Surrogate-model predictions

compound & space group & system & theory & remark & result \\
\hline
sphalerite ZnSe & - & K atom occupying a Zn lattice site next to interstitial H & surrogate HSE06 hybrid DFT & - & binding energy (positive if they attract) (K_Zn(-1) + H_i(-1) → K_Zn–H_i(-2)) -0.27 eV \\
beta-Si3N4 & P63/m & vacancy of Si next to interstitial Fe & ML-predicted HSE06 hybrid DFT & - & binding energy (positive if they attract) (v_Si(-1) + Fe_i(+1) → v_Si–Fe_i(0)) 4.67 eV \\
monoclinic HfO2 & P21/c & Lu on Hf's site next to interstitial N & ML-HSE06 hybrid DFT & - & binding energy (positive if they attract) (Lu_Hf(-1) + N_i(-3) → Lu_Hf–N_i(-4)) -0.39 eV \\
HfZrO4 & Pc & C on Hf's site next to N on O's site, an ordered alloy & ML-HSE06 hybrid DFT & shallow levels aren't counted & transition level above valence band (-3/-5) 5.29 eV \\
InGaZnO4 & No. 10 & Hf atom occupying a Ga lattice site next to a W atom occupying an In lattice site, ordered alloy & estimated HSE06 hybrid DFT & - & binding energy (positive if they attract) (Hf_Ga(+1) + W_In(+3) → Hf_Ga–W_In(+4)) -0.62 eV \\
ordered zinc-blende In0.5Ga0.5As & - & Mo diffusing interstitially, charge state +1 & ML-predicted r2SCAN meta-GGA & - & migration barrier 0.73 eV \\
4H-SiC & No. 186 & Pd atom occupying a Si lattice site next to Si on the C site & estimated HSE06 hybrid DFT & shallow levels aren't counted & transition level above valence band (0/-1) 1.68 eV \\
C & No. 227 & substitutional Al next to interstitial O & ML-HSE06 hybrid DFT & shallow levels aren't counted & transition level above valence band (-1/-3) 4.68 eV \\
tungstenite (WS2) & No. 194 & P atom occupying a S lattice site next to S on the W site & ML-estimated HSE06 hybrid DFT & shallow levels aren't counted & transition level below conduction band (0/-1) 1.1 eV \\
cubic CeO2 & - & W atom occupying a Ce lattice site next to interstitial Cu & surrogate HSE06 hybrid DFT & shallow levels aren't counted & transition level above valence band (0/-1) 3.18 eV \\
α-quartz SiO2 & - & interstitial F next to an O self-interstitial & ML-estimated HSE06 hybrid DFT & - & binding energy (positive if they attract) (F_i(0) + O_i(0) → F_i–O_i(0)) 1.91 eV \\
zinc-blende SiGe & F-43m & vacancy of Ge next to interstitial Ni, an ordered alloy & estimated HSE06 hybrid DFT & shallow levels aren't counted & transition level above valence band (0/-1) 0.34 eV \\